Surrogate-model predictions

* P63/mcm Ti5Si3 (0001) grown on P63/mmc SrAgP (0001): ML-predicted r2SCAN+rVV10 (remark: this method failed a lab check: work of separation) work per unit area to separate the interface into two free surfaces 2.46 J m-2